Machine-learning estimates for known or invented materials.

[ML-r2SCAN with HSE06 band edges] ScB2/ZnO(10-10) (remark: this method failed a lab check): Schottky barrier Φ_p = 2.64 eV
[ML-r2SCAN with HSE06 band edges] RhO2/diamond(111) (remark: this method failed a lab check): Schottky barrier Φ_p = 1.29 eV
[ML-r2SCAN with HSE06 band edges] NiSi/H-terminated diamond(001) (remark: this method failed a lab check): Schottky barrier Φ_p = 0.32 eV
[ML-r2SCAN with HSE06 band edges] BaSi/Ga2AsP(110) (remark: this method failed a lab check): Schottky barrier Φ_p = 0.82 eV
[ML-r2SCAN with HSE06 band edges] GdSi/diamond(111) (remark: this method failed a lab check; 4f levels left out): Schottky barrier Φ_p = 1.33 eV
[ML-r2SCAN with HSE06 band edges] MgGa2/InAlAs2(001) (remark: this method failed a lab check): Schottky barrier Φ_p = 0.99 eV
[ML-r2SCAN with HSE06 band edges] Ca2In on O-terminated diamond(001) (remark: this method failed a lab check): Schottky barrier Φ_p = 1.43 eV
[ML-r2SCAN with HSE06 band edges] Y/6H-SiC(0001) (remark: this method failed a lab check): Schottky barrier Φ_p = 1.92 eV
[ML-r2SCAN with HSE06 band edges] ScRh3 on GaN(10-10) (remark: this method failed a lab check): Schottky barrier Φ_p = 2.12 eV
[ML-r2SCAN with HSE06 band edges] PdCu on CdTe(001) (remark: this method failed a lab check): Schottky barrier Φ_p = 0.82 eV
[ML-r2SCAN with HSE06 band edges] WRh3/SiGe(001) (remark: this method failed a lab check): Schottky barrier Φ_p = 0.26 eV
[ML-r2SCAN with HSE06 band edges] Pd2Si/InGaP2(001) (remark: this method failed a lab check): Schottky barrier Φ_p = 0.78 eV